To the reader: each result here is what a machine-learned model estimates the named functional would give, not a calculation or measurement. Some random noise has been added.

Using ML-r2SCAN+rVV10, we find that the relaxed film-substrate work of separation for rutile-type SnO2(100) covered first with 5.5e14 atoms/cm² of H and then with Au(001) (remark: this method failed a lab check: a work of adhesion's change between two substrates) is 0.31 J/m².
With the ML-HSE06 functional, the full dissociation energy (cost of separating the cluster into a vacancy and individual dopants, all neutral) for the vacancy-dopant cluster Sb2ZnV in silicon works out to 5.5 eV.
Based on ML-r2SCAN, the dopant segregation energy (best interface site relative to the semiconductor interior, negative if the interface is preferred) for N occupying one Si site in the interfacial region of Pb (fcc)/SiGe(110) (remark: an idealized interface) is estimated at -1.86 eV.
The value we adopt for the ML-HSE06 defect binding energy (pair and separate parts all uncharged, positive means bound) of a pair of adjacent defects in silicon comprising interstitial Au and the Ni_Si substitutional defect is 2.23 eV.
ML-r2SCAN+rVV10 predicts the separation energy per unit area (after relaxation, impurity kept on the side that minimizes the energy) for the Bi(0001)/Sc-ended ScB2(0001) (aluminium diboride structure) junction incorporating 9.9 atoms/nm² of S (remark: this method has passed no lab check, and failed one on pairs that react) to be 0.6 J/m2.
The entry for one Ni atom in an interstitial position next to interstitial Ru in silicon records the ML-HSE06 defect-pair binding energy (all species neutral, positive for attraction) as 1.00 eV.
Turning to the Ti-on-Ge substitution and a single Mo interstitial on neighbouring sites in Ge, the ML-HSE06 binding energy (cost of moving the two defects far apart, all species neutral) amounts to 1.63 eV.
